Compound	Symmetry	Theory	Interband ε2 (2 eV)
BaIrPdGe2	I-4m2	ML-r²SCAN	11.7
AgMg₂Pt	Amm2, no. 38	ML-r²SCAN	11.2
La₂Mg₁₅Pd₂	R3̄m, no. 166	ML-r²SCAN	15.4
Sc₃SeY₄	Cmmm, no. 65	ML-r2SCAN+rVV10	14.4
Al₄CuGe₂Na₂Pt	P4/nmm, no. 129	ML-r²SCAN	12.4
Ag₂CaMg₂	I4/mmm, no. 139	ML-r²SCAN	5.73
AlBa₃Cu₇Ni₅	P1̄, no. 2	ML-r²SCAN	17.0
As₂Ca₂Cu	Fm3̄m, no. 225	ML-r²SCAN	2.57
YScPt4Zn2	R-3m	ML-r²SCAN	12.5
Ca2Ti6In3	P-62m	ML-r²SCAN	19.4
Ge₂Mg₇N₂Sn	Cmmm, no. 65	ML-r²SCAN	14.2
Ho3B2IrPtN3	P2/m	ML-r²SCAN	6.9
Ba2Ru5P2	P4/mmm	ML-r²SCAN	15.3
NiWYb	Pnma, no. 62	ML-r²SCAN	24.9
Rh₂Th	I4₁/amd, no. 141	ML-r²SCAN	27.0
Al₅CaSi₃	Cmcm, no. 63	ML-r²SCAN	31.9
Ir₂Zr₃	R3̄c, no. 167	ML-r²SCAN	20.1
HoCoAs2	Amm2	ML-r²SCAN	14.6
Al₃Pd₅Sr₂	Ibam, no. 72	ML-r²SCAN	11.8
As₃U	Pm3̄m, no. 221	ML-r²SCAN	23.9
Ca3Y3Ir5Pd	P2/m	ML-r²SCAN	15.4
Ca₂Cu₄Mg	I4/mcm, no. 140	ML-r²SCAN	9.0
SnCuB3	Cmcm	ML-r²SCAN	18.2
Ca₉Cu₆Si₁₁Zn₆	P2₁/m, no. 11	ML-r²SCAN	15.5
Nb₂Pd₁₆Si₂Te	P3̄m1, no. 164	ML-r²SCAN	30.5
ScRu2GeN	Cmcm	ML-r²SCAN	21.1
Co₂RuSiSr	I4mm, no. 107	ML-r²SCAN	18.8
Pt₃Sb₂Sr₂	C2/m, no. 12	ML-r²SCAN	12.9
Sr2ZnAg3	Pmm2	ML-r²SCAN	10.4
ordered Zr₀.₆Ti₀.₄Pd₂	Amm2, no. 38	ML-r²SCAN	19.5
MoAuZn	I4mm	ML-r²SCAN	23.8
Ni₂PdY₃Zn₂	Cccm, no. 66	ML-r²SCAN	16.6